Wherever a method is named below, the value is a machine-learned estimate of what it would give, not a calculation or measurement. Some random noise has been added.

Entry for a complex of an extra Zr atom between lattice sites and Fe occupying one Si site at nearest-neighbour separation in silicon: ML-predicted HSE06 pair binding energy (neutral charge states, negative if unbound) = 2.4 eV.
For Zr at an interstitial site in the interfacial region of Zr2Si (relaxed from COD 2310931)/SiGe(001) (remark: an idealized interface), the interfacial segregation energy expected from ML-predicted r2SCAN is -2.6 eV.
The value we adopt for the ML-predicted r2SCAN segregation energy (negative when the best interface site is more stable than a site inside the semiconductor) of Al at a site normally held by Si at an interface site in the NiSi2/Si(110) stack (remark: an idealized interface) is -1.96 eV.
For reference, the ML-predicted r2SCAN+rVV10 separation energy per unit area (after relaxation, impurity kept on the side that minimizes the energy) for the CuPd(110)/HfO2(101) (tetragonal zirconia structure) stack with 1/4 ML of F between the layers (remark: this method failed a lab check: a work of adhesion's change between two substrates) is 1.31 J/m2.
The short answer is that the ML-predicted HSE06 defect-defect binding energy for Zn substituting for Si and B on the Si sublattice in adjacent positions in the Si lattice (remark: all defects neutral) is 0.2 eV.
Within ML-predicted HSE06, the pair dissociation energy (energy needed to split the neutral pair into isolated neutral defects) for In at a site normally held by Ge directly beside substitutional Au on the Si site in SiGe, ordered as zinc blende (the real alloy is random) comes to 0.4 eV.
ML-predicted HSE06 defect binding energy (pair and separate parts all uncharged, positive means bound) for Te on the Ge sublattice and an interstitial Au atom on neighbouring sites in germanium: 1.1 eV.
The ML-predicted HSE06 value of the pair binding energy (neutral charge states, negative if unbound) for an extra Fe atom between lattice sites in the first coordination shell of a single Zn atom replacing Sr in SrTiO3 is 2.41 eV.
In the ML-predicted r2SCAN+rVV10 description of a film of Cu(001) on Sb2O3(100) (valentinite structure) with a sheet density of 6.8e14 B atoms per cm² at the interface (remark: this method failed a lab check: a work of adhesion's change between two substrates), the interfacial work of separation is 0.7 J/m2.
The entry for an interface between Au2Ga and Si(001) containing the N-on-Si substitution (remark: an idealized interface) records the ML-predicted r2SCAN segregation energy as -1.4 eV.
The ML-predicted r2SCAN functional places the interfacial dopant segregation energy for an extra B atom between lattice sites placed at the HfRh3 (relaxed from COD 1537856)-on-Si(110) interface (remark: an idealized interface) at -4.49 eV.
For the Li interstitial where ScRh3 meets Si(001) (remark: an idealized interface), we find the ML-predicted r2SCAN best-site segregation energy (interface minus semiconductor interior) to be -1.39 eV.
In this work, the segregation energy per dopant atom for the Sc3RuC4/Si(110) interface with one Pd atom in an interstitial position (remark: an idealized interface) at the ML-predicted r2SCAN level is -2.41 eV.
In this work, the segregation energy per dopant atom for substitutional S where LaGe (relaxed from COD 7222537) meets Ge(110) (remark: an idealized interface) at the ML-predicted r2SCAN level is -4.2 eV.
Q: What is the ML-predicted HSE06 association energy (energy released on pairing, with all species neutral) for one Cu atom in an interstitial position and the Nb-on-Si substitution in adjacent positions in the SiGe (F-43m) lattice? A: 2.1 eV.
Evaluating the interface segregation energy (lowest-energy interface site minus semiconductor bulk site) for the Zn_i defect at the buried interface of V3Si-covered Si(110) (remark: an idealized interface) with ML-predicted r2SCAN gives -2.2 eV.
